Estimated by a model fitted to DFT

- ZrO2 (P42/nmc), Ti atom at an interstitial site in charge state +4, tetragonal: ML-r2SCAN kinetic barrier to long-range diffusion 2.45 eV
- bulk 2H-MoS2, rhenium atom occupying a molybdenum site paired with a Sn_Mo substitution: surrogate HSE06 (remark: shallow levels aren't counted) transition level above valence band (0/-1) 0.25 eV
- GaSb, Zr(Ga) diffusing via V(Ga) carrying total charge -2, zinc-blende: ML-r2SCAN migration barrier 1.96 eV
- m-hafnium oxide, complex formed by carbon replacing oxygen and the vanadium interstitial: ML-predicted DFT-HSE06 pairing energy for $\mathrm{C_{O}}$′′ + $\mathrm{vanadium_{i}}$′ -> ($\mathrm{C_{O}}$-$\mathrm{vanadium_{i}}$)′′′ (positive means attraction) 0.27 eV
- α-SnO, Y_Sn-Zn_Sn pair: ML-predicted HSE06 fixed-charge binding energy (q = 0) 0.39 eV
- wurtzite ZnO, Cu_i interstitial paired with interstitial fluorine: surrogate HSE06 binding energy (attraction positive) for Cu_i(+1) + F_i(-1) → Cu_i–F_i(0) 0.83 eV
- rhombohedral LaAlO3, -1 state of the interstitial Sb atom: ML-estimated r2SCAN migration barrier 0.89 eV
- germanium, Sb on Ge's site next to interstitial C: ML-predicted HSE06 binding energy with the Fermi level at the conduction band's bottom 0.55 eV